Estimated by a model fitted to DFT

Al2O3 (R-3c), W migration by the interstitial mechanism, corundum, charge +3 by ML-DFT-HSE06 => migration barrier 3.33 eV
cubic TeZn (F4̄3m, #216), diffusion of the Se_Te-V_Te complex, zinc-blende, 2- charge state by ML-estimated DFT-r2SCAN => migration barrier 2.19 eV
hexagonal CSi (P6₃mc, #186), diffusion of the As_Si-V_Si complex, 4H, neutral charge state by ML-DFT-r2SCAN => migration barrier 4.64 eV
cubic CdTe (F4̄3m, #216), diffusion of the N_Te-V_Te complex, zinc-blende, 1+ charge state by ML-DFT-HSE06 => migration barrier 1.52 eV
cubic Cu₂O (Pn3̄m, #224), phosphorus diffusing interstitially, cuprite, 1+ charge state by ML-predicted DFT-r2SCAN => migration barrier 1 eV
cubic O₃Sc₂ (Ia3̄, #206), diffusion of the Cu_Sc-V_Sc complex, bixbyite, 4- charge state by surrogate DFT-r2SCAN => migration barrier 2.22 eV
tetragonal O₂Zr (P4₂/nmc, #137), cobalt diffusing interstitially, tetragonal, neutral charge state by ML-predicted DFT-r2SCAN => migration barrier 1.53 eV
Si (Fd-3m), Re migration by the interstitial mechanism, diamond-cubic, charge +1 by ML-estimated DFT-r2SCAN => migration barrier 1.53 eV
Si2N2O (Cmc21), I migration by the interstitial mechanism, orthorhombic, charge 0 by ML-DFT-r2SCAN => migration barrier 0.68 eV
tetragonal GeO₂ (P4₂/mnm, #136), gallium diffusing interstitially, rutile, 3+ charge state by estimated DFT-HSE06 => migration barrier 0.21 eV